Crystal	Functional	γ$_{int}$ [J/m²]
Na in contact with AlN(000$\bar{1}$)	ML-DFT (r2SCAN)	1.86